Estimated by a model fitted to DFT

polar orthorhombic HfO₂ (Pca2₁, no. 29), Br–Cu complex (Br_{O}–Cuᵢ)
functional: ML-predicted HSE06
binding energy of the complex (positive if bound) for (Br_{O}–Cuᵢ)⁴⁺ from Br_{O}²⁺ + Cuᵢ²⁺: -0.25 eV

wurtzite AlN (P63mc), Fe on Al's site next to Zn on Al's site
functional: ML-HSE06
binding energy of the complex (positive if bound) for (Fe_{Al}–Zn_{Al})⁻ from Fe_{Al}⁰ + Zn_{Al}⁻: 0.09 eV

3C-SiC, Mn hopping between interstitial positions, q=0
functional: estimated HSE06
migration barrier: 2.41 eV

baddeleyite (ZrO₂), W–Zn complex (W_{Zr}–Zn_{Zr})
functional: estimated HSE06
remark: shallow levels aren't counted
charge-state transition level (2+/+) under the CBM: 4.42 eV

low quartz (SiO₂), As–Hf complex (As_{Si}–Hf_{Si})
functional: surrogate HSE06
remark: shallow levels aren't counted
charge-state transition level (+/−) referenced to the VBM: 4.12 eV

alpha-GaN, Ti–Cr complex (Ti_{Ga}–Crᵢ)
functional: estimated HSE06
remark: shallow levels aren't counted
charge-state transition level (+/0) referenced to the VBM: 2.75 eV

θ-Al₂O₃ (C2/m, no. 12), Hf atom occupying an Al lattice site neighboring the vanadium interstitial
functional: estimated HSE06
binding energy of the complex (positive if bound) for neutral defects: 1.31 eV

c-Si, Se–Cu complex (Se_{Si}–Cuᵢ)
functional: ML-HSE06
binding energy of the complex (positive if bound) for neutral defects: 0.78 eV